Predictions of a model fitted to DFT for real and hypothetical materials (not calculations):

Within ML-r²SCAN with HSE06 band edges, the VIr₃/Si(111) interface, with Ag segregated at the interface (remark: this method failed a lab check) is found to have an n-type Schottky barrier height of 0.7 eV.